Ba3U2O7 [C2], (20-1) surface, from the bulk band edges; ML-r²SCAN+U; valence band maximum below the vacuum level: 2.22 eV
iron vanadium oxide FeV3O8 [C2], (121) surface plane, from the bulk band edges; ML-r2SCAN meta-GGA; valence band maximum below the vacuum level: 6.18 eV